RbCrInSnWO<sub>8</sub> (No. 6) was studied in ML-r2SCAN+U, where its effective mass of electrons equals 1.16 mₑ.

a-Si-Al-Sr-Y-O (cation ratio Si:Al:Sr:Y = 50:25:16:9) was studied in ML-r²SCAN (remark: a learned potential made the glass), where its ΔE<sub>form</sub> equals -3.14 eV/atom.

Within ML-r²SCAN, Ba<sub>28</sub>La<sub>2</sub>Ta<sub>2</sub>Ge<sub>9</sub>N<sub>36</sub> (No. 2) is found to have a static dielectric constant κ of 28.7.

Within an ML model of the study of adsorption in HSE06 (starting from r2SCAN+rVV10's structures), VU<sub>3</sub>O<sub>6</sub> (10-1) (No. 10) is found to have an adsorption energy E<sub>ads</sub> of Cl at the HSE06 level of -2.13 eV.